According to ML-r²SCAN+rVV10, CaLu2ZrTe6 in C2/m (at 300 K) has a frequency below which heat is carried (50%) of 31.8 cm-1.

According to ML-r²SCAN, HfFeIr in Imma has a resistivity times mean free path along best axis of 14.3 ×10⁻¹⁶ Ω m².